{"compound": "two-layer Au2S", "method": "ML-r²SCAN+rVV10", "remark": "this method failed a lab check", "energy per unit area required to separate the layers [J/m^2]": 0.357}
{"compound": "two-layer Bi3Te4", "method": "ML-r²SCAN+rVV10", "remark": "this method failed a lab check", "energy per unit area required to separate the layers [J/m^2]": 0.332}